Machine-learning estimates, not calculations

With ML-r2SCAN+rVV10, we obtain for I4/mmm In(101) on R-3m PtTe(0001) a W$_{sep}$ of 0.76 J/m2. With ML-r2SCAN+rVV10, we obtain for zinc sulfide (110) (F$\bar{4}$3m)/SrCaSn(100) (Pnma) a W$_{sep}$ of 0.89 J/m2. Calculations on SrCaGe(001) (Pnma)/silica(101) (P4$_{1}$2$_{1}$2) with ML-r2SCAN+rVV10 yield a W$_{sep}$ of 2.72 J/m2. With ML-r2SCAN+rVV10, we obtain for Fm-3m Al(111) on Pnma TiSi(001) a W$_{sep}$ of 2.36 J/m2. With ML-r2SCAN+rVV10, we obtain for P63mc MoN(10-11) on Cmcm ScSi(010) a W$_{sep}$ of 2.68 J/m2. Calculations on Im-3m V(110) on P63/mcm Zr5Al3C(10-10) with ML-r2SCAN+rVV10 yield a W$_{sep}$ of 3.79 J/m2. With ML-r2SCAN+rVV10, we obtain for terbium arsenide (100) (Fm$\bar{3}$m)/carbon(100) (Fd$\bar{3}$m) (remark: this method failed a lab check: work of separation) a W$_{sep}$ of 2.74 J/m2. Calculations on NbGa$_{3}$(001) (I4/mmm)/rhodium(111) (Fm$\bar{3}$m) with ML-r2SCAN+rVV10 yield a W$_{sep}$ of 4.44 J/m2. With ML-r2SCAN+rVV10, we obtain for YGa$_{2}$(11$\bar{2}$0) (P6/mmm)/CuMnAs(100) (P4/nmm) a W$_{sep}$ of 2.1 J/m2. With ML-r2SCAN+rVV10, we obtain for Fm-3m Pd(111) on P21/c Ba2TiO4(001) (remark: this method failed a lab check: work of separation) a W$_{sep}$ of 0.94 J/m2. With ML-r2SCAN+rVV10, we obtain for P4/mmm MnAl(001) on Fm-3m TaC(100) a W$_{sep}$ of 3.08 J/m2. Calculations on Pbam Ru5Si3(100) on Pmmn TaNi3(001) with ML-r2SCAN+rVV10 yield a W$_{sep}$ of 4.66 J/m2. With ML-r2SCAN+rVV10, we obtain for zirconium dihydride (101) (I4/mmm)/TmIn$_{3}$(100) (Pm$\bar{3}$m) a W$_{sep}$ of 1.89 J/m2. With ML-r2SCAN+rVV10, we obtain for Fm-3m Co2FeAl(100) on Pbam PbZrO3(100) (remark: this method failed a lab check: work of separation) a W$_{sep}$ of 1.08 J/m2. Calculations on TbMg(110) (Pm$\bar{3}$m)/Ba$_{3}$In$_{2}$O$_{6}$(001) (I4/mmm) with ML-r2SCAN+rVV10 (remark: this method failed a lab check: work of separation) yield a W$_{sep}$ of 1.98 J/m2. With ML-r2SCAN+rVV10, we obtain for Al(111) on Mo-ended Mo3Si(001) (A15 structure) (remark: this method has passed no lab check, and failed one on pairs that react) a W$_{sep}$ of 3.39 J/m2. With ML-r2SCAN+rVV10, we obtain for Pm-3m LaCd(111) on P-3m1 MgO2H2(0001) (remark: this method failed a lab check: work of separation) a W$_{sep}$ of 0.98 J/m2. Calculations on Nb$_{5}$Se$_{4}$(100) (I4/m)/BaAg$_{5}$(11$\bar{2}$1) (P6/mmm) with ML-r2SCAN+rVV10 yield a W$_{sep}$ of 0.9 J/m2. With ML-r2SCAN+rVV10, we obtain for hafnium(10$\bar{1}$0) (P6$_{3}$/mmc)/Zr$_{2}$InN(0001) (P6$_{3}$/mmc) a W$_{sep}$ of 3.6 J/m2. With ML-r2SCAN+rVV10, we obtain for Cmcm CaAg(001) on F-43m ZnSe(110) (remark: this method failed a lab check: work of separation) a W$_{sep}$ of 1.24 J/m2. With ML-r2SCAN+rVV10, we obtain for ScAuSn(100) (F$\bar{4}$3m)/sodium bromide (100) (Fm$\bar{3}$m) a W$_{sep}$ of 0.41 J/m2. Calculations on Fm-3m PtIn2(110) on P-3m1 SiTe2(01-11) with ML-r2SCAN+rVV10 yield a W$_{sep}$ of 0.98 J/m2. With ML-r2SCAN+rVV10, we obtain for niobium arsenide (103) (I4$_{1}$md)/iron platinum (001) (P4/mmm) a W$_{sep}$ of 3.31 J/m2. With ML-r2SCAN+rVV10, we obtain for boron suboxide (10$\bar{1}$1) (R$\bar{3}$m)/copper zinc germanium selenide (101) (I$\bar{4}$2m) a W$_{sep}$ of 2.05 J/m2.